Surrogate-model predictions

Task: estimate the ML-HSE06 result for interstitial C and substitutional S on the N site side by side in wurtzite GaN (space group P63mc) (remark: shallow levels aren't counted).
Answer: energy of the +2/+1 transition above the valence band top 1.12 eV

Q: What does ML-hybrid DFT (HSE06) give for vanadium (V, which isn't a vacancy) on Si's site next to interstitial Fe in 4H-SiC (space group P63mc)?
A: The association energy for (vanadium_Si–Feᵢ)¹⁻ from vanadium_Si¹⁻ + Feᵢ⁰ (isolated defects minus complex) is 0.79 eV.

Task: estimate the surrogate HSE06 result for Mg in place of one Y atom paired with a F interstitial in cubic Y2O3.
Answer: fixed-charge binding energy (q = -2) -0.1 eV

Task: estimate the ML-estimated HSE06 result for a Si_Ga substitution next to a W_Ga substitution in β-Ga2O3 (remark: shallow levels aren't counted).
Answer: energy of the +2/+1 transition above the valence band top 3.24 eV

Task: estimate the ML-estimated HSE06 result for a nearest-neighbor pair of an Y_W substitution and gallium in place of one tungsten atom in 2H-WS2 (space group P63/mmc).
Answer: binding energy associated with Ga_W(-1) + Y_W(0) → Ga_W–Y_W(-1) 0.7 eV

Q: What does surrogate HSE06 give for a Ge vacancy beside a Te atom occupying a Ge site in diamond-cubic Ge (space group Fd-3m)?
A: The binding energy (positive if they attract) (Te_Ge(+2) + v_Ge(-4) → Te_Ge–v_Ge(-2)) is 2.7 eV.

Task: estimate the ML-estimated HSE06 result for a nearest-neighbor pair of a La_In substitution and a Ca_In substitution in InGaZnO4 (space group P2/m) (an ordered alloy) (remark: shallow levels aren't counted).
Answer: transition level for +1/0 relative to the VBM 0.23 eV

Task: estimate the surrogate HSE06 result for the 1NN complex of O substituting for C with the Sb-on-C substitution in diamond (C).
Answer: binding energy of the complex formed via O_C(0) + Sb_C(+1) → O_C–Sb_C(+1) 2.8 eV

Task: estimate the estimated r2SCAN result for interstitially diffusing Hf with charge +4 in wurtzite AlN.
Answer: migration barrier 1.9 eV

Q: What does ML-HSE06 give for Zr on Sn's site next to interstitial vanadium (V, which isn't a vacancy) in α-SnO (space group P4/nmm)?
A: The binding energy of the complex (neutral pair from neutral constituents, positive = bound) is 0.26 eV.

Q: What does ML-estimated HSE06 give for C at a site normally held by O adjacent to one P atom in place of a host Hf atom in monoclinic HfO2 (remark: shallow levels aren't counted)?
A: The thermodynamic -3/-5 level above the valence band is 5.65 eV.

Task: estimate the ML-HSE06 result for Mn on Zr's site next to Si on Zr's site in monoclinic ZrO2.
Answer: neutral-state association energy 0.32 eV

Task: estimate the estimated HSE06 result for the first-neighbour pair formed by one F atom in place of a host O atom and one K atom in an interstitial position in α-quartz SiO2.
Answer: neutral complex dissociation energy 4.34 eV

Q: What does ML-HSE06 give for Cl on As's site next to Zn on Ga's site in zinc-blende GaAs (space group F-43m)?
A: The E_B (neutral) is 1.73 eV.

Q: What does estimated HSE06 give for Mg on Ca's site next to Se on F's site in fluorite CaF2?
A: The complex binding energy, Mg_Ca(0) + Se_F(+3) → Mg_Ca–Se_F(+3) is 1.05 eV.

Q: What does surrogate HSE06 give for interstitial Cr next to interstitial Ni in silicon (remark: shallow levels aren't counted)?
A: The transition level above valence band (+1/0) is 1.06 eV.

Task: estimate the ML-estimated r2SCAN result for the Cd interstitial [+2] in GaSb (space group F-43m) (zinc-blende).
Answer: migration barrier 0.51 eV

Task: estimate the ML-HSE06 result for Lu in place of one Be atom next to a Li atom at an interstitial site in wurtzite BeO (space group P63mc).
Answer: energy gain upon Lu_Be(+1) + Li_i(-1) → Lu_Be–Li_i(0) 2.85 eV

Task: estimate the estimated HSE06 result for a H interstitial beside a Cu_Si substitution in Si2N2O (space group Cmc21).
Answer: binding energy of the +1 complex 0.89 eV

Task: estimate the surrogate r2SCAN result for vacancy-mediated B diffusion in TiN (space group Fm-3m) (rock-salt, on Ti's site, paired with a vacancy of Ti).
Answer: kinetic barrier to long-range diffusion 3.09 eV

Q: What does ML-predicted r2SCAN give for N hopping via vacancies in Ti (space group P63/mmc) (hcp, on Ti's site, paired with a vacancy of Ti)?
A: The long-range migration barrier is 1.53 eV.

Task: estimate the estimated HSE06 result for the nearest-neighbour configuration of H at an interstitial site and interstitial N in α-Al2O3 (space group R-3c) (remark: shallow levels aren't counted).
Answer: energy of the 0/-2 transition above the valence band top 6.49 eV

Q: What does ML-HSE06 give for O at a site normally held by N directly beside Sb on the B sublattice in h-BN (space group P63/mmc) (remark: shallow levels aren't counted)?
A: The transition level above valence band (+3/+2) is 0.63 eV.

Task: estimate the ML-HSE06 result for the first-neighbour pair formed by Ba on the Si sublattice and substitutional Se on the O site in HfSiO4 (space group I41/amd) (remark: shallow levels aren't counted).
Answer: transition level for 0/-2 relative to the VBM 3.41 eV

Q: What does surrogate HSE06 give for Ge substituting for In and a single As atom replacing O on neighbouring sites in bixbyite In2O3 (space group Ia-3) (remark: shallow levels aren't counted)?
A: The (+2/0) level measured from the valence band maximum is 1.7 eV.

Task: estimate the estimated HSE06 result for migration of interstitial Zr in GaP (space group F-43m) (zinc-blende, charge 0).
Answer: rate-limiting migration barrier 1.73 eV

Q: What does ML-HSE06 give for the nearest-neighbour pair of the P_O substitutional defect and Cd at a site normally held by Zn in B4 ZnO?
A: The pair binding energy (Cd_Zn(+1) + P_O(+1) → Cd_Zn–P_O(+2)) is 0.52 eV.

Task: estimate the surrogate HSE06 result for B on Zn's site next to Mg on Zn's site in sphalerite ZnSe.
Answer: stabilization energy of the pair in B_Zn(+1) + Mg_Zn(0) → B_Zn–Mg_Zn(+1) 0.15 eV

Q: What does ML-estimated HSE06 give for a nearest-neighbor pair of a missing S atom and Y at a Mo site in bulk 2H-MoS2?
A: The association energy for Y_Mo(-1) + v_S(0) → Y_Mo–v_S(-1) is 0.53 eV.

Task: estimate the ML-estimated HSE06 result for the V_W-Cr_i pair in 2H-WSe2 (space group P63/mmc).
Answer: energy lowering upon pairing, v_W(-2) + Cr_i(+1) → v_W–Cr_i(-1) 2.96 eV

Q: What does ML-predicted HSE06 give for Sb at a site normally held by Sn directly beside one As atom in place of a host O atom in rutile SnO2?
A: The binding energy (positive if they attract) (As_O(+3) + Sb_Sn(+1) → As_O–Sb_Sn(+4)) is -0.94 eV.

Task: estimate the surrogate HSE06 result for Ga on La's site next to interstitial O in hexagonal La2O3 (space group P-3m1).
Answer: reaction energy gain for Ga_La(0) + O_i(-2) → Ga_La–O_i(-2) 0.61 eV